Machine-learning estimates, not calculations

ML-estimated r2SCAN+rVV10 gives a P63/mmc Ti (10-11)/Cmc21 WP2 (010) junction a separation work of 4.82 J/m2.